Surrogate-model predictions

| formula | method | remark | work of separation [J/m²] |
|---|---|---|---|
| I4/mcm W5Si3(101) on Pm-3m TiIr3(111) | ML-estimated r2SCAN+rVV10 | - | 5.2 |
| Y4C5(110) on a CaMg2As2(0001) substrate | ML-estimated r2SCAN+rVV10 | this method failed a lab check: work of separation | 1.1 |
| Sr(111) on MoSi2(001) (molybdenum disilicide structure) | ML-estimated r2SCAN+rVV10 | this method has passed no lab check, and failed one on pairs that react | 2.2 |
| Y4C5(010) on a WN(0001) substrate | ML-estimated r2SCAN+rVV10 | - | 4 |
| Fm-3m Rh(100) on I4/m Ta4N5(001) | ML-estimated r2SCAN+rVV10 | - | 3.6 |
| ScGe(010) on a CdF2(111) substrate | ML-estimated r2SCAN+rVV10 | this method failed a lab check: work of separation | 1.4 |
| Pm-3m ZrRu(100) on P-6m2 MoP(10-11) | ML-estimated r2SCAN+rVV10 | - | 4.1 |
| IrSi(101) on a LaTe(100) substrate | ML-estimated r2SCAN+rVV10 | - | 2 |
| I4/mmm SrGa4(112) on P-31c Ti3O(0001) | ML-estimated r2SCAN+rVV10 | - | 2.8 |
| LaGa2(0001) on a Na3P(0001) substrate | ML-estimated r2SCAN+rVV10 | this method failed a lab check: work of separation | 0.9 |
| PdGa(100) on a VB(010) substrate | ML-estimated r2SCAN+rVV10 | - | 3.6 |
| CdF2(110) on a Sr3P2O8(0001) substrate | ML-estimated r2SCAN+rVV10 | - | 0.9 |
| Na(110) deposited on diamond-type C(111) | ML-estimated r2SCAN+rVV10 | this method failed its lab check | 0.9 |
| NbAs2(001) on a Mg(10-10) substrate | ML-estimated r2SCAN+rVV10 | - | 2.3 |
| In(101) on an IrO2(100) substrate | ML-estimated r2SCAN+rVV10 | - | 2.2 |
| Ca(100) on a hexagonal ZnS(0001)A [4H polytype] substrate | ML-estimated r2SCAN+rVV10 | this method failed a lab check: work of separation | 1.8 |